A niobium-on-selenium substitution in Ga<sub>2</sub>Se<sub>3</sub> in Cc, #9 was studied in an ML model of the study of a defect (r²SCAN, against HSE06's band edges) (remark: further charges may be stable), where its defect's formation energy in mid-gap, under the growth that favours it equals 3.41 eV.
A platinum-on-aluminum substitution in In<sub>2</sub>AlP<sub>3</sub> in I-4m2, #119 was studied in an ML model of the study of a defect (r²SCAN, against HSE06's band edges) (remark: further charges may be stable), where its defect's formation energy in mid-gap, under the growth that favours it equals 2.55 eV.
Mn vacancy in MgMn3Te4 in Amm2 (in the growth that favours it most) was studied in ML-r²SCAN+rVV10 with HSE06 band edges (remark: further charges may be stable), where its formation energy with Fermi level in mid gap equals 0.65 eV.
Antisite dysprosium on the silicon sublattice in Dy<sub>4</sub>Si<sub>3</sub>S<sub>12</sub> in P2<sub>1</sub>/c, #14 (in the growth regime where the defect forms most readily) was studied in ML-r²SCAN with HSE06 band edges (remark: further charges may be stable), where its formation energy with Fermi level in mid gap equals 1.66 eV.